Machine-learning estimates, not calculations

L12 NbIr3(110) covered by L12 Ni3Si(110)
functional: estimated r2SCAN+rVV10
separation work: 5.58 J m-2

Pb(111) on ScN(001) (rock salt structure)
functional: estimated r2SCAN+rVV10
remark: this method failed its lab check
ideal work of separation (W_sep): 0.62 J m-2

I41/a HfGeO4(112) on P63/mmc MnTe(10-10)
functional: estimated r2SCAN+rVV10
separation work: 0.5 J m-2

trigonal SrMg2Sb2(0001) covered by tetragonal ThOTe(001)
functional: estimated r2SCAN+rVV10
separation work: 0.43 J m-2